# Surrogate-model predictions for known or invented materials

Q: What does ML-r2SCAN meta-GGA give for Sc8GeP3Te4 (space group Amm2)?
A: The ħω_p is 2.95 eV.

Task: estimate the ML-r2SCAN meta-GGA result for hexagonal Ac4La4Sc3RuPt6 (space group P-62m).
Answer: ħω_p 2.24 eV

Task: estimate the ML-r2SCAN, from the Fermi surface result for orthorhombic Sc2Ga3 (space group Cmcm).
Answer: ⟨ħω_p⟩ 3.59 eV

Q: What does ML-r2SCAN meta-GGA give for monoclinic La2Ir2Hf (space group C2/c)?
A: The ħω_p is 2.55 eV.

Q: What does ML-r2SCAN meta-GGA give for monoclinic HfZn5Pt6 (space group P2/m)?
A: The ħω_p is 5.28 eV.

Q: What does an ML model of the bands' velocities (r2SCAN, with PBEsol's spin-orbit correction) give for orthorhombic Pt3TlZn (space group Pmna)?
A: The intraband plasma energy at the r2SCAN level is 3.88 eV.

Q: What does ML-r2SCAN meta-GGA give for tetragonal Tm4Mn4Sn7 (space group I4/mmm)?
A: The ħω_p is 1.99 eV.

Q: What does ML-r2SCAN+rVV10 give for orthorhombic Ga3Ag6Ge3Te8S4 (space group Pmc21)?
A: The ħω_p is 1.61 eV.

Q: What does ML-r2SCAN+rVV10 give for rhombohedral Mn3GaS8 (space group R-3m)?
A: The ħω_p is 1.56 eV.

Q: What does ML-r2SCAN meta-GGA give for tetragonal Pd2MnSb (space group I4/mmm)?
A: The ħω_p is 4.80 eV.

Q: What does ML-r2SCAN+rVV10 give for monoclinic FeN2Se2 (space group C2/m)?
A: The ħω_p is 1.69 eV.

Task: estimate the ML-r2SCAN meta-GGA result for Sc16MnFe3Rh4 (space group C2/m).
Answer: ħω_p 1.51 eV